Calculated results with some random noise added

{"formula": "ZnO", "case": "K_int(+1), wurtzite", "xc": "approximate r2SCAN", "migration barrier (within the (0 0 1) plane) [eV]": 0.32}